Surrogate-model predictions

With ML-predicted HSE06, we obtain for a nearest-neighbor Na_i–S_C pair in 4H-SiC (remark: shallow levels aren't counted) a double donor level (2+/+) above E_v of 2.06 eV.

With ML-estimated HSE06, we obtain for a nearest-neighbor Sb_Zn–F_O pair in wurtzite ZnO (remark: shallow levels aren't counted) a donor level (+/0) above E_v of 2.48 eV.